Surrogate-model predictions

When hexagonal Tb(10-11) on top of cubic InSb(111)A is calculated with ML-r2SCAN+rVV10 (remark: this method failed a lab check), the work of separation is 2.28 J/m².
We ran ML-HSE06 hybrid DFT on a nitrogen interstitial (N(i)) in Mg4P6N12O [I-43m] (remark: further charges may be stable) and found that its transition level above valence band (0/-1) is 3.14 eV.